Surrogate-model predictions (not calculations).

amorphous As6Se56Te38 | ML-r²SCAN+rVV10 (remark: a learned potential made the glass) | Young modulus: 15.8 GPa
amorphous HfO2-MgO-SiO2 (18 mol% MgO and 7 mol% SiO2, balance HfO2) | ML-r²SCAN+rVV10 (remark: a learned potential made the glass) | Young modulus: 143 GPa
amorphous Ni65Zr17Al18 | ML-r2SCAN (remark: a learned potential made the glass; the modulus is about 15% above a fully relaxed glass's) | Young modulus: 119 GPa
amorphous Ni14Fe47Si30B9 | ML-r2SCAN (remark: a learned potential made the glass; the modulus is about 15% above a fully relaxed glass's) | Young modulus: 166 GPa
amorphous Ge31Sb35Se34 | ML-r²SCAN+rVV10 (remark: a learned potential made the glass) | Young modulus: 31.6 GPa
amorphous Si0.84Al0.16OxNy (N/(N+O) = 0.42) | ML-r²SCAN+rVV10 (remark: a learned potential made the glass) | Young modulus: 152 GPa
amorphous B2O3-P2O5-Al2O3 (27 mol% P2O5 and 4 mol% Al2O3, balance B2O3) | ML-r²SCAN+rVV10 (remark: a learned potential made the glass) | Young modulus: 40.9 GPa
amorphous Si0.5Ta0.42B0.08OxNy (N/(N+O) = 0.5) | ML-r²SCAN+rVV10 (remark: a learned potential made the glass) | Young modulus: 132 GPa
amorphous TeO2-Ga2O3-PbO (29.7 mol% PbO and 14.3 mol% Ga2O3, balance TeO2) | ML-r²SCAN+rVV10 (remark: a learned potential made the glass) | Young modulus: 40.1 GPa
amorphous C71H17Nb12 at 2.152 g/cm³ | ML-r²SCAN+rVV10 (remark: a learned potential made the glass) | Young modulus: 203 GPa
amorphous Y2O3-PbO (39.9 mol% Y2O3, balance PbO) | ML-r²SCAN+rVV10 (remark: a learned potential made the glass) | Young modulus: 57 GPa
amorphous B41H15Sr44 (1.474 g/cm3) | ML-r²SCAN+rVV10 (remark: a learned potential made the glass) | Young modulus: 25.0 GPa
amorphous ZrO2-ZnO-Ga2O3 (46.2 mol% ZnO and 2.6 mol% Ga2O3, balance ZrO2) | ML-r²SCAN+rVV10 (remark: a learned potential made the glass) | Young modulus: 118 GPa
amorphous B47Si21K19Al13 oxide | ML-r²SCAN+rVV10 (remark: a learned potential made the glass) | Young modulus: 34.2 GPa
amorphous Ti0.76Sn0.24O2 | ML-r²SCAN+rVV10 (remark: a learned potential made the glass) | Young modulus: 123 GPa
amorphous Hf72Si28 oxynitride with 6% N | ML-r²SCAN+rVV10 (remark: a learned potential made the glass) | Young modulus: 126 GPa
amorphous B25Cu51Y24 | ML-r2SCAN (remark: a learned potential made the glass; the modulus is about 15% above a fully relaxed glass's) | Young modulus: 82 GPa
amorphous Cr37La36Ti27 oxide | ML-r²SCAN+rVV10 (remark: a learned potential made the glass) | Young modulus: 73 GPa
amorphous Al18H63Ta19 (1.887 g/cm3) | ML-r²SCAN+rVV10 (remark: a learned potential made the glass) | Young modulus: 100 GPa
amorphous Hf29Al28La27Ti16 oxide | ML-r²SCAN+rVV10 (remark: a learned potential made the glass) | Young modulus: 115 GPa
amorphous Zr40Ti37Y23 oxide | ML-r²SCAN+rVV10 (remark: a learned potential made the glass) | Young modulus: 128 GPa
B18Co18Fe52Y12 glass | ML-r2SCAN (remark: a learned potential made the glass; the modulus is about 15% above a fully relaxed glass's) | Young modulus: 125 GPa
amorphous B0.89Hf0.11O1.555 | ML-r²SCAN+rVV10 (remark: a learned potential made the glass) | Young modulus: 41.7 GPa
amorphous Si0.5H0.39C0.11 (2.313 g/cm3) | ML-r²SCAN+rVV10 (remark: a learned potential made the glass) | Young modulus: 106 GPa
amorphous S25Si20Ta29Te26 | ML-r²SCAN+rVV10 (remark: a learned potential made the glass) | Young modulus: 46.1 GPa
B20Co61Zr19 glass | ML-r2SCAN (remark: a learned potential made the glass; the modulus is about 15% above a fully relaxed glass's) | Young modulus: 158 GPa
amorphous Ta74Ti16Si10 oxide | ML-r²SCAN+rVV10 (remark: a learned potential made the glass) | Young modulus: 91 GPa
amorphous B2O3-SiO2-Al2O3-P2O5 (37.4 mol% SiO2, 9.8 mol% Al2O3 and 7.3 mol% P2O5, balance B2O3) | ML-r²SCAN+rVV10 (remark: a learned potential made the glass) | Young modulus: 40.7 GPa
Ni65Pd35 glass | ML-r2SCAN (remark: a learned potential made the glass; the modulus is about 15% above a fully relaxed glass's) | Young modulus: 102 GPa
amorphous Hf0.82Al0.18OxNy (N/(N+O) = 0.43) | ML-r²SCAN+rVV10 (remark: a learned potential made the glass) | Young modulus: 167 GPa
amorphous Ge20Sb47Te33 | ML-r²SCAN+rVV10 (remark: a learned potential made the glass) | Young modulus: 29.0 GPa
amorphous Ge0.86Ba0.14O1.86 | ML-r²SCAN+rVV10 (remark: a learned potential made the glass) | Young modulus: 51.6 GPa